Machine-learning estimates, not calculations

estimated HSE06 gives Se at the O position next to La at the Ti position (Se_{O}–La_{Ti}) in rutile (TiO2) (remark: shallow levels aren't counted) an E(+1/-1) - E_VBM of 1.33 eV.
estimated HSE06 gives P on Si's site next to interstitial Be in alpha-quartz SiO2 (P3221) (remark: shallow levels aren't counted) an E(+3/+1) - E_VBM of 2.76 eV.
ML-predicted HSE06 predicts that interstitial Fe next to interstitial H in diamond cubic Si (Fd-3m) (remark: shallow levels aren't counted) has an E(+1/0) - E_VBM of 0.05 eV.
ML-estimated HSE06 predicts that a N interstitial defect next to Sc at the Si position (N_{i}–Sc_{Si}) in 4H-SiC (remark: shallow levels aren't counted) has an E(+1/0) - E_VBM of 0.62 eV.
ML-estimated HSE06 gives a Cu interstitial defect next to Mg at a substitutional site (Cu_{i}–Mg_{C}) in cubic diamond (C) (remark: shallow levels aren't counted) an E(0/-1) - E_VBM of 2.34 eV.
ML-predicted HSE06 gives a Na interstitial defect next to W at the Zn position (Na_{i}–W_{Zn}) in ZnSe (remark: shallow levels aren't counted) an E(0/-1) - E_VBM of 2.41 eV.
estimated HSE06 predicts that a vanadium interstitial defect next to Si at the Ga position in CuAu-type GaInAs2 (ordered mixed crystal) (remark: shallow levels aren't counted) has an E(+2/+1) - E_VBM of 0.51 eV.
surrogate HSE06 gives Ge on Al's site next to In on Al's site in rhombohedral LaAlO3 (R-3c) (remark: shallow levels aren't counted) an E(+1/0) - E_VBM of 4.99 eV.
estimated HSE06 predicts that a vacancy on the O sublattice next to Be at the Cu position (V_{O}–Be_{Cu}) in cuprite Cu2O (remark: shallow levels aren't counted) has an E(+1/0) - E_VBM of 1.42 eV.
ML-predicted HSE06 predicts that Mo on Zr's site next to Mo on Zr's site in monoclinic ZrO2 (P21/c) (remark: shallow levels aren't counted) has an E(+1/0) - E_VBM of 3.32 eV.
estimated HSE06 predicts that Zn at the Al position next to Sn at the Al position (Zn_{Al}–Sn_{Al}) in alpha-Al2O3 (R-3c, No. 167) (remark: shallow levels aren't counted) has an E(+1/0) - E_VBM of 0.5 eV.
ML-estimated HSE06 gives B on Hf's site next to Ti on Hf's site in HfO2 (Pca21) (remark: shallow levels aren't counted) an E(+3/+2) - E_VBM of 0.38 eV.
surrogate HSE06 gives Ta at the Hf position next to C at the O position (Ta_{Hf}–C_{O}) in hafnon (HfSiO4) (remark: shallow levels aren't counted) an E(+7/+5) - E_VBM of 1.39 eV.
ML-HSE06 gives Sr at the Ga position next to In at the Ga position (Sr_{Ga}–In_{Ga}) in GaN (remark: shallow levels aren't counted) an E(0/-1) - E_VBM of 0.69 eV.
estimated HSE06 gives a Ni interstitial defect next to Ge at the Zn position (Ni_{i}–Ge_{Zn}) in ZnO (remark: shallow levels aren't counted) an E(+3/+2) - E_VBM of 1.08 eV.
ML-HSE06 predicts that W at the Zr position next to P at the Hf position (W_{Zr}–P_{Hf}) in ZrHfO4 (Pc, No. 7) (ordered mixed crystal) (remark: shallow levels aren't counted) has an E(-1/-2) - E_VBM of 4.8 eV.
surrogate HSE06 predicts that Te at the O position next to Li at the Sn position (Te_{O}–Li_{Sn}) in cassiterite (SnO2) (remark: shallow levels aren't counted) has an E(+3/+2) - E_VBM of 1.34 eV.
surrogate HSE06 predicts that Ge at the In position next to Ca at the In position (Ge_{In}–Ca_{In}) in c-In2O3 (remark: shallow levels aren't counted) has an E(+1/0) - E_VBM of 0.47 eV.
ML-predicted HSE06 gives a vacancy on the N sublattice next to Ta at the Si position (V_{N}–Ta_{Si}) in β-Si3N4 (remark: shallow levels aren't counted) an E(+1/0) - E_VBM of 1.64 eV.
estimated HSE06 predicts that a Li interstitial defect next to a Li interstitial defect (Li_{i}–Li_{i}) in sinoite (Si2N2O) (remark: shallow levels aren't counted) has an E(0/-2) - E_VBM of 6.3 eV.
surrogate HSE06 predicts that W at the Ga position next to Ge at the Ga position (W_{Ga}–Ge_{Ga}) in GaP (remark: shallow levels aren't counted) has an E(+2/+1) - E_VBM of 1.14 eV.
surrogate HSE06 predicts that a vacancy on the Sc sublattice next to Sn at the Sc position (V_{Sc}–Sn_{Sc}) in cubic Sc2O3 (Ia-3, No. 206) (remark: shallow levels aren't counted) has an E(+2/+1) - E_VBM of 0.65 eV.
estimated HSE06 gives a Mn interstitial defect next to Al at the Mo position (Mn_{i}–Al_{Mo}) in 2H-MoS2 (P63/mmc, No. 194) (remark: shallow levels aren't counted) an E(0/-1) - E_VBM of 0.65 eV.
surrogate HSE06 predicts that S at the O position next to Be at the Ti position (S_{O}–Be_{Ti}) in tetragonal TiSrO3 (I4/mcm, No. 140) (remark: shallow levels aren't counted) has an E(0/-2) - E_VBM of 1.79 eV.